Machine-learning estimates, not calculations

Calculations on Ni(001) on SiC(11−20) (4H structure) with estimated r2SCAN+rVV10 (remark: this method failed its lab check) yield a work of interfacial separation per unit area of 3.8 J m⁻².

With estimated r2SCAN+rVV10, we obtain for a film of tetragonal iron platinum (101) on cubic SrHg (100) an interface separation energy of 2.3 J m⁻².

With estimated r2SCAN+rVV10, we obtain for a film of cubic TbNiSb (110) on rhombohedral KSmS2 (10-14) an interface separation energy of 0.9 J m⁻².

Calculations on a film of cubic terbium arsenide (100) on cubic cobalt(II) oxide (100) with estimated r2SCAN+rVV10 (remark: this method failed a lab check: work of separation) yield an interface separation energy of 1.1 J m⁻².